# Estimates from a network trained on simulations

| Formula | Symmetry | Method | Surface energy [J/m2] |
|---|---|---|---|
| monoclinic Tl4GeS4 (10-1) | Cc | ML-DFT (r2SCAN) | 0.14 |